Surrogate-model predictions

We ran estimated HSE06 on the Fe-on-Si substitution immediately neighbouring a single N vacancy in beta-Si3N4 and found that its E_B (neutral) is 3.83 eV.

When niobium hopping via vacancies in Ge (space group Fd-3m) (diamond-cubic, on Ge's site, paired with a vacancy of Ge, charge 0) is calculated with estimated r2SCAN, the energy barrier for diffusion (excluding formation) is 1.47 eV.